Predictions of a model fitted to DFT for real and hypothetical materials (not first-principles results)

Calculations on the (101̄4) face of rhombohedral Zn₂GaMoO₅ (zinc gallium molybdenum oxide) in #160 with ML-r2SCAN+U yield a surface energy of 1.44 J/m^2.
With ML-r2SCAN+rVV10, quasi-harmonic to first order, we obtain for MgNi2Te3 in Cc a r²SCAN orientation-averaged coefficient of linear thermal expansion at 300 K of 7.9 ×10⁻⁶ K⁻¹.
With ML-r²SCAN, we obtain for monoclinic CaBeS₂ (calcium beryllium sulfide) in #8 an electronic dielectric constant of 4.68.
Calculations on ε-TaN-structured TaN (101̄1) covered by Pt (111) with ML-r2SCAN+rVV10 (remark: this method failed a lab check) yield a work of interfacial separation per unit area of 3.95 J/m^2.
Calculations on a β-Al₀.₅In₀.₅GaO₃/β-Lu₂O₃ heterostructure, strained to β-Fe₂O₃ (2̄01) with an ML model of a dielectric-dependent hybrid + spin-orbit coupling (remark: this method failed a lab check) yield a barrier height for holes going from β-Al₀.₅In₀.₅GaO₃ to β-Lu₂O₃ of -0.33 eV.
Calculations on hexagonal NaScS₂ (sodium scandium sulfide) in #194 with ML-HSE yield an electronic dielectric constant of 5.15.
With ML-HSE, we obtain for the (130) face of orthorhombic Cu1 O8 Sb2 Zr1 in #65 (from the bulk band edges) an ionization potential of 8.10 eV.
With ML-r2SCAN+rVV10 with HSE06 band edges, we obtain for PtSi (101) (Pnma) on BP (110) (F4̄3m), coincidence cell 2 (remark: this method failed a lab check) an n-type Schottky barrier of 1.32 eV.
With ML-GW (G0W0 from r2SCAN), we obtain for triclinic As2 Ba1 Ca1 O7 in #2 an estimated band-gap energy of 6.99 eV.
Calculations on amorphous Sn70Mg12Zn10Hf8 oxide with ML-r2SCAN+rVV10 (remark: a learned potential made the glass) yield a mass density ρm of 6.51 g/cm3.
With ML-r²SCAN, we obtain for amorphous Ta51Cr49 oxide (remark: a learned potential made the glass) an estimated gap with tail states of 2.61 eV.
With ML-r2SCAN+rVV10, we obtain for amorphous Hf41Ti40Fe19 oxide (remark: a learned potential made the glass) a formation energy E_f of -3.30 eV per atom.